Machine-learning estimates, not calculations

Calculations on a Fe interstitial defect complexed with a F interstitial defect in monoclinic hafnia (space group P21/c, monoclinic) with surrogate HSE06 yield a binding energy (positive if they attract) (between neutral defects) of 2.9 eV. With estimated HSE06, we obtain for a H interstitial defect complexed with Be replacing Si in 3C-silicon carbide a binding energy (positive if they attract) (between neutral defects) of 3.87 eV. Calculations on a Fe interstitial defect complexed with C replacing O in α-quartz silicon dioxide with ML-estimated HSE06 yield a binding energy (positive if they attract) (C_O(-1) + Fe_i(0) → C_O–Fe_i(-1)) of 2.22 eV. With ML-predicted HSE06, we obtain for a N self-interstitial complexed with Ca replacing Al in wurtzite aluminum nitride a binding energy (positive if they attract) (Ca_Al(-1) + N_i(-3) → Ca_Al–N_i(-4)) of -0.8 eV. With ML-HSE06, we obtain for a Cr interstitial defect complexed with a Be interstitial defect in diamond cubic silicon (space group Fd-3m, cubic) a binding energy (positive if they attract) (Be_i(+1) + Cr_i(+1) → Be_i–Cr_i(+2)) of 0.39 eV. Calculations on a Fe interstitial defect complexed with O on the Al site in alpha-aluminum oxide with surrogate HSE06 yield a binding energy (positive if they attract) (between neutral defects) of 4.48 eV.